Estimates, from a fitted model

Rb2Sr5I6O3    ML-estimated linear expansion coefficient    34.3 10⁻⁶/K